These notes report only estimates from a machine-learned model of what the named methods would give, not calculations or measurements. Some random noise has been added.

For an interstitial Ru atom trapped by a vacancy whose nearest neighbours include four Ga in germanium, the ML-predicted HSE06 capture energy (drop in energy on adding one neutral interstitial to the neutral cluster) is 2.6 eV.
The short answer is that the ML-predicted r2SCAN interface segregation energy for one S atom in an interstitial position in the interfacial region of YPb2/SiGe(110) (remark: an idealized interface) is -3.66 eV.
Our ML-predicted r2SCAN estimate of the segregation energy (dopant energy at the best interface site minus that inside the semiconductor) for an interface between TiAl3 and Si(111) containing interstitial Mn (remark: an idealized interface) is -2.9 eV.
With the ML-predicted HSE06 functional, the defect binding energy (pair and separate parts all uncharged, positive means bound) for a single N interstitial and a vacancy on the Hf sublattice in adjacent positions in the HfO2 (Pca21) lattice works out to 5.40 eV.
In the ML-predicted r2SCAN description of the Mo(110)/V-ended V3Si(001) (A15 structure) boundary decorated with B at a coverage of 0.58 ML (remark: not checked against measurements), the relaxed work of separation (cost per unit area of detaching the film, with the impurity on the more favourable face) is 4.5 J/m².
Using ML-predicted r2SCAN, we find that the best-site segregation energy for the amorphous CaO/Si(001) interface with a single O interstitial (remark: an idealized interface; a learned potential made the glass) is about -1.3 eV.
For the relaxed work of separation (cost per unit area of detaching the film, with the impurity on the more favourable face) for a film of Ag(111) on Sr2TiO4(001) (K2NiF4 structure) with an amount of Cl equivalent to 1/2 ML at the interface (remark: this method failed a lab check: a work of adhesion's change between two substrates), the ML-predicted r2SCAN+rVV10 value is 1.0 J/m2.
For reference, the ML-predicted r2SCAN work of separation for Pt(001) in contact with ZnO(10-10) (wurtzite structure) across an interface containing Zr at a coverage of 2/3 ML (remark: not checked against measurements) is 1.78 J/m².
Entry for a defect pair in germanium with an interstitial O atom next to a substitutional Ni atom: ML-predicted HSE06 binding energy (cost of moving the two defects far apart, all species neutral) = about 0.21 eV.
Next is a single In2S2V defect in germanium, where ML-predicted HSE06 puts the total binding energy (neutral cluster relative to all its separate neutral parts, positive if bound) at 6.1 eV.
Note on an interstitial N atom attached to a vacancy whose nearest neighbours include one Se in silicon: neutral-interstitial binding energy with ML-predicted HSE06 is 4.20 eV.
Estimated segregation energy (best interface site versus semiconductor bulk, negative values favour pile-up) for Sn at a site normally held by Si at the Si(110) face beneath a layer of ScAg (relaxed from COD 1509537) (remark: an idealized interface) (ML-predicted r2SCAN): -0.5 eV.
What does ML-predicted HSE06 give for the pair dissociation energy (energy needed to split the neutral pair into isolated neutral defects) of a single Zn interstitial immediately neighbouring one Mn atom in an interstitial position in monoclinic ZrO2? 0.3 eV.
At the ML-predicted r2SCAN level, the solute segregation energy (energy with the dopant at its preferred interface site less that with it in the semiconductor) for the Al interstitial sitting between the LaGa2 film and the Ge(001) surface (remark: an idealized interface) is -2.2 eV.
For the Na interstitial at the Pd/SiGe(110) interface (remark: an idealized interface), ML-predicted r2SCAN gives the segregation energy as -2.25 eV.
ML-predicted HSE06 neutral-pair binding energy for a pair of adjacent defects in GeO2 (P42/mnm) comprising Fe occupying one Ge site and one Fe atom in an interstitial position: 3.77 eV.
Q: What is the ML-predicted r2SCAN relaxed interfacial work of separation for an interface holding 0.62 ML of O between Sb(0001) and PdCoO2(01-12) (delafossite structure) (remark: not checked against measurements)? A: about 1.0 J/m².
This section concerns Cu(001) on MoB(112) (α-MoB structure) with a sheet density of 1.0e15 Cr atoms per cm² between them (remark: not checked against measurements), whose impurity-modified work of separation in ML-predicted r2SCAN is about 3.4 J/m².
